Machine-learning estimates, not calculations

* 4H-SiC [P63mc], H-Bi pair (H_i–Bi_Si): ML-HSE06 hybrid DFT (remark: shallow levels aren't counted) transition level above valence band (0/-2) 2.97 eV